Surrogate-model predictions

diamond (C), Si_C–Ru_C | estimated HSE | complex binding energy (Ru_C (q = +1) + Si_C (q = 0) → (Ru_C–Si_C) (q = +1), energy released on pairing) -0.58 eV
4H-SiC (P63mc, No. 186), vanadium interstitial paired with substitutional Li on the C site | ML-estimated HSE | complex binding energy (neutral defects, energy released on pairing) 4.5 eV
rutile GeO2 (P42/mnm, No. 136), Mn_i migration, q=+1 | ML-HSE | migration barrier 0.56 eV
Al2O3 (C2/m), K migration by the vacancy mechanism, θ-phase, on Al's site, paired with a vacancy of Al, charge -5 | surrogate r²SCAN | migration barrier 2.84 eV
2H-WS2, Ti_W–Si_W | surrogate HSE | complex binding energy (Si_W (q = 0) + Ti_W (q = -1) → (Si_W–Ti_W) (q = -1), energy released on pairing) 0.23 eV
CdTe (F-43m), Mn migration by the interstitial mechanism, zinc-blende, charge 0 | estimated r²SCAN | migration barrier 0.41 eV
polar orthorhombic HfO2 (Pca21, No. 29), Zr_Hf–W_Hf | estimated HSE | complex binding energy (neutral defects, energy released on pairing) 0 eV
β-Si3N4 (P63/m, No. 176), Pt_i migration, q=+2 | ML-HSE | migration barrier 0.72 eV
alpha-Ge, Zn_Ge–In_Ge | surrogate HSE (remark: shallow levels aren't counted) | (2−/3−) defect level above the top of the valence band 0.61 eV
bixbyite Y2O3 (Ia-3, No. 206), I_i migration, q=-1 | surrogate r²SCAN | migration barrier 1.48 eV
zinc-blende ZnTe, Zn_Te–Ta_Zn | surrogate HSE (remark: shallow levels aren't counted) | (3+/2+) defect level above the top of the valence band 0.41 eV
2H-AlN, Mn_i–Cl_i | surrogate HSE (remark: shallow levels aren't counted) | (3+/2+) defect level above the top of the valence band 1.13 eV
hexagonal La2O3, H_i–Co_i | ML-HSE (remark: shallow levels aren't counted) | (4+/3+) defect level above the top of the valence band 1.31 eV
bulk 2H-MoS2 (P63/mmc, No. 194), Ba_i migration, q=+2 | estimated r²SCAN | migration barrier 1.46 eV
rhombohedral perovskite LaAlO3, H_i–Ga_La | ML-estimated HSE | complex binding energy (Ga_La (q = 0) + H_i (q = -1) → (Ga_La–H_i) (q = -1), energy released on pairing) 1.36 eV
zinc-blende GaAs, Ca_Ga–C_As | ML-HSE | complex binding energy (C_As (q = -1) + Ca_Ga (q = -1) → (C_As–Ca_Ga) (q = -2), energy released on pairing) -0.04 eV